Estimates, from a fitted model

# ML-estimated coefficient of thermal conductivity [W/(m K)]; ML-estimated Debye temperature [kelvin]; ML-estimated bulk modulus [GPa]
Cu₀.₂₅Pt₀.₇₅ [#194] is 57 272 250
Lu₅Y₃Cs₆F₃₀ is 1.42 252 45
SnCl₃ is 0.82 153 14
CaBa2Sb2 [P-3m1] is 1.23 174 28
Sn₃P₄ is 5.1 287 47
half-Heusler DySbPt is 3.17 253 120
ReBr₄ is 1.33 124 13
PPt₂ is 28.7 204 210
GaAsSe₄ is 1.63 184 22
CoGa₂ is 34.8 411 130
TiCuO₃ is 4.08 451 90
MnTiLa₂Se₆ is 0.82 236 63
Ti₂ZrCaO₇ is 1.82 603 160
CrTm2O4 is 3.47 407 150
AgGaCl₄ is 0.52 143 14
Nb₀.₃₃Ta₀.₆₇Se₂ is 4.87 206 48
NiB₂W₂ is 29.1 546 350
H₉I₃C₁₃BrSe is 2.08 175 10
BrCl is 1.24 128 7.5
GaHS is 4.58 263 21
Zn₂MgAs₂ is 2.41 298 62
Bi₂Zn₂Yb [#164] is 1.92 164 46
Ca₂.₈₈Fe₀.₀₈₂₈Mg₀.₀₀₇₂Mn₀.₀₃Al₂Si₃O₁₂ is 6.8 814 170
NiSTm is 12.5 308 110